Estimated by a model fitted to DFT

ML-predicted r²SCAN+rVV10 gives Nb(110) on a zinc blende-type BN(110) substrate (remark: this method failed its lab check) a W_sep of 2.74 J m-2. ML-predicted r²SCAN+rVV10 gives a WSi2(101) (I4/mmm)/Ru5Si3(100) (Pbam) junction a W_sep of 4.8 J m-2. ML-predicted r²SCAN+rVV10 gives a ThIr5(10-10) (P6/mmm)/NiSi(011) (Pnma) junction a W_sep of 4.51 J m-2. ML-predicted r²SCAN+rVV10 gives a Zr3Te(101) (I-4)/TaS2(0001) (P6_3/mmc) junction a W_sep of 2.19 J m-2. ML-predicted r²SCAN+rVV10 gives a TiIr3(100) (Pm-3m)/ThGe(100) (Fm-3m) junction a W_sep of 4.2 J m-2. ML-predicted r²SCAN+rVV10 predicts that a Li(100) (Im-3m)/TiGa3(112) (I4/mmm) junction has a W_sep of 1.6 J m-2. ML-predicted r²SCAN+rVV10 gives Co(0001) on WO2(100) (tugarinovite structure) (remark: this method has passed no lab check, and failed one on pairs that react) a W_sep of 2.25 J m-2. ML-predicted r²SCAN+rVV10 gives a Gd2BiO2(101) (I4/mmm)/HfGe2(010) (Cmcm) junction a W_sep of 1.69 J m-2. ML-predicted r²SCAN+rVV10 predicts that an IrO2(100) (P4_2/mnm)/Th3P4(110) (I-43d) junction (remark: this method failed a lab check: work of separation) has a W_sep of 3.8 J m-2. ML-predicted r²SCAN+rVV10 predicts that P-6m2 ZrTe(10-10) on Pna21 BiInO3(110) (remark: this method failed a lab check: work of separation) has a W_sep of 0.41 J m-2. ML-predicted r²SCAN+rVV10 gives a Ti(10-11) (P6_3/mmc)/InBO3(10-14) (R-3c) junction (remark: this method failed a lab check: work of separation) a W_sep of 3.33 J m-2. ML-predicted r²SCAN+rVV10 gives a Ru(10-11) (P6_3/mmc)/TbMg(111) (Pm-3m) junction a W_sep of 3.74 J m-2. ML-predicted r²SCAN+rVV10 gives a Pd3Te2(110) (Cmcm)/Ge(100) (Fd-3m) junction (remark: this method failed a lab check: work of separation) a W_sep of 1.8 J m-2. ML-predicted r²SCAN+rVV10 predicts that a ZrNi3(0001) (P6_3/mmc)/Fe(100) (Im-3m) junction has a W_sep of 3.85 J m-2. ML-predicted r²SCAN+rVV10 predicts that a CaSc2O4(001) (Pnma)/NaTlO2(10-14) (R-3m) junction has a W_sep of 0.91 J m-2. ML-predicted r²SCAN+rVV10 predicts that an ErMg(110) (Pm-3m)/Ba2ZrO4(110) (I4/mmm) junction (remark: this method failed a lab check: work of separation) has a W_sep of 1.57 J m-2.